Estimates, from a fitted model

For each compound: ML-estimated energy of formation [eV atom⁻¹]; ML-estimated melting point [kelvin]; ML-estimated volume per atom [Å³]; ML-estimated bulk modulus B [GPa]
Ge2N2S = -0.29, 1400, 16.04, 71
YbF2 = -4.04, 1700, 14.59, 84
CrPb2S5 = -0.52, 1100, 23.3, 29.6
In2Sn = -0.04, 370, 27.0, 41.6
Sb2S5 = -0.21, 680, 24.7, 18.3
Ho2Tb3V3O15 = -3.32, 2000, 13.55, 125
KSe = -1.10, 880, 35.3, 18.3
GaI = -0.43, 590, 32.8, 19.9
LaIn5 = -0.37, 1000, 26.7, 53
CsAlH4 = -0.31, 520, 19.84, 9.1
Mg2B (P63/mmc) = -0.09, 1200, 15.75, 67
Pr3B3Sb2O12 = -2.87, 1500, 12.96, 101
SrSO3 = -2.45, 1200, 14.30, 57
Na2TlTe2 = -0.70, 810, 31.8, 18.5
CuAsH3S5 = -0.18, 560, 17.59, 23.0
RbYb3F10 = -4.06, 1400, 14.20, 62